Neural-network predictions for real and hypothetical materials (not first-principles results):

crystal, space group, system, theory, remark, result
ZnGeAs2 (110)/SrAu2O4 (112) interface, -, -, ML-r²SCAN+rVV10 with HSE06 band edges, -, band offset VBM(ZnGeAs2) − VBM(SrAu2O4) 1.6 eV
Co4CrGa5, No. 123, -, ML-r²SCAN, -, shear modulus of elasticity 85 GPa
Ba2Cl2HgO2, No. 12, -, ML-HSEsol, without LO-TO splitting, highest-frequency Γ mode without LO–TO splitting 650 cm⁻¹
amorphous Cu39Zr32Pb29 oxide, -, -, ML-r²SCAN, a learned potential made the glass, εs 20
Cmcm ScSi(111) on I222 Ag2BaSnS4(001), -, -, ML-r²SCAN+rVV10, this method failed a lab check, work per unit area to separate the interface into two free surfaces 1.1 J/m²
monolayer PdS2/Ca2N interface, -, -, ML-r²SCAN+rVV10 with HSE06 band edges, this method failed a lab check, Ec − EF at the interface 0.7 eV
In2O5Ra2, No. 46, Ra interstitial, ML-HSE06, further charges may be stable, (+1/0) defect level above the top of the valence band 2.0 eV
amorphous 74.9HfO2·11.7Nb2O5·13.4SiO2, -, -, ML-r²SCAN with HSE06's shift, a learned potential made the glass; this method failed a lab check, predicted optical band gap (Tauc) 4.4 eV
cubic CdSe (110)/ZnGa2O4 (100) interface, -, -, ML-r²SCAN+rVV10 with HSE06 band edges, -, band offset VBM(CdSe) − VBM(ZnGa2O4) 2.5 eV
RuAl (110) on top of olivine-structured BeAl2O4 (101), -, -, ML-r²SCAN+rVV10, this method failed a lab check, reversible work per unit area to separate the interface into two free surfaces 1.5 J/m²
Al2Fe2Sb5Sc, No. 62, -, ML-r²SCAN+rVV10, -, compression modulus 69 GPa
interface between a-Zn0.6Pr0.4O0.87N0.22 and Ge, -, -, ML-r²SCAN with hybrid band edges, a learned potential made the glass; this method failed a lab check; 4f levels left out, CBO (Zn0.6Pr0.4O0.87N0.22 minus Ge) 1.2 eV